Estimated by a model fitted to DFT

* tetragonal Ta5Si3(110)/hexagonal Pt2B(0001): ML-r2SCAN+rVV10 work of interfacial separation 4.93 J/m2
* cubic TaN(100)/hexagonal Pd2Ge(10-10): ML-r2SCAN+rVV10 work of interfacial separation 2.41 J/m2
* Ibam Ti6Ge5(011) on R-3m RbLuS2(10-14): ML-r2SCAN+rVV10 (remark: this method failed a lab check: work of separation) work of interfacial separation 1.2 J/m2
* V2C(111)–AgMg(110) interface: ML-r2SCAN+rVV10 (remark: this method has passed no lab check, and failed one on pairs that react) work of separation (WoS) 2.35 J/m2